Crystal  Symmetry  Functional  Estimated energy band gap [eV]
Co24Ge2O3  P-1  ML-DFT (r2SCAN)  0.00
rubidium cadmium cobalt chloride (Rb3CdCoCl8)  Amm2, orthorhombic  ML-r²SCAN+U+rVV10  1.21
intermetallic ZrRuGa  Imma, orthorhombic  ML-DFT (r2SCAN)  0.00
hafnium zirconium iodide (HfZrI8)  P-1, triclinic  ML-DFT (r2SCAN)  2.03
palladium cerium oxide (PdCe2O6)  R-3m, rhombohedral  ML-DFT (r2SCAN)  1.35
strontium tantalum fluoride (Sr3TaF11)  Fmmm, orthorhombic  ML-r²SCAN+rVV10  5.64
lithium mercury sulfide (LiHgS)  Pnma, orthorhombic  ML-r²SCAN+D4  1.73
ZrTaGa4  Pmmm  ML-DFT (r2SCAN)  0.00